K2ZrV2O8 [P-3] by ML-r²SCAN => ε<sub>∞</sub> (r2SCAN) 3.2
potassium sodium lead oxide KNaPbO<sub>3</sub> [P2<sub>1</sub>/m] by ML-r²SCAN => ε<sub>∞</sub> (r2SCAN) 3.7
BaAuF6 [P-1] by ML-r2SCAN and HSE06 => electronic part of the relative permittivity (ε<sub>el</sub>) 2.9
ScTaO<sub>4</sub> (scandium tantalate) [P2/c] by ML-HSE06, on the structure from r2SCAN => high-frequency dielectric constant (HSE06) 4.3
yttrium gallium oxide YGaO<sub>3</sub> [Pnma] by ML-HSE => electronic part of the relative permittivity (ε<sub>el</sub>) 4.0
Ge<sub>3</sub>P<sub>4</sub> [P-43m] by ML-r²SCAN => ε<sub>∞</sub> (r2SCAN) 14
neodymium yttrium sulfide NdY<sub>3</sub>S<sub>6</sub> [P2<sub>1</sub>/m] by ML-HSE => electronic part of the relative permittivity (ε<sub>el</sub>) 6.0
Ca<sub>2</sub>Cd(BSe<sub>3</sub>)<sub>2</sub> [Ccce] by ML-r2SCAN0 => electronic part of the relative permittivity (ε<sub>el</sub>) 5.2